Machine-learning estimates, not calculations

* θ-Al2O3, first-neighbour pair formed by an interstitial Cu atom and the Be-on-Al substitution: estimated HSE06 (remark: shallow levels aren't counted) E(0/-2) − E_VBM 6.52 eV